Predictions of a model fitted to DFT (not first-principles results):

When PbSi4O9 (C2, monoclinic) is calculated with ML-r²SCAN, the atomization energy per atom with SOC is 6.06 eV atom⁻¹.

We ran ML-r2SCAN shifted to the HSE06 gap on Ca2TiO4 (P42/ncm) and found that its ideal PCE at 0.5 μm absorber thickness (direct transitions only) is 0.0 %.